Machine-learning estimates, not calculations

corundum (Al$_{2}$O$_{3}$), O–Li defect pair (O$_{\mathrm{i}}$–Li$_{\mathrm{Al}}$) / surrogate hybrid DFT (HSE06) / binding energy (positive if they attract) (Li_Al(-2) + O_i(-2) → Li_Al–O_i(-4)): -0.89 eV
HfO2 in Pca21, B on Hf's site next to Ti on Hf's site / estimated hybrid DFT (HSE06) / binding energy (positive if they attract) (B_Hf(-1) + Ti_Hf(-1) → B_Hf–Ti_Hf(-2)): 0.12 eV
3C-SiC, S–Cu defect pair (S$_{\mathrm{Si}}$–Cu$_{\mathrm{C}}$) / ML-estimated hybrid DFT (HSE06) / binding energy (positive if they attract) (Cu_C(0) + S_Si(+2) → Cu_C–S_Si(+2)): 1.69 eV
wurtzite GaN in P6$_{3}$mc, no. 186, N–Cl defect pair (N$_{\mathrm{i}}$–Cl$_{\mathrm{N}}$) / ML-estimated hybrid DFT (HSE06) / binding energy (positive if they attract) (Fermi level at the conduction band's bottom): 1.33 eV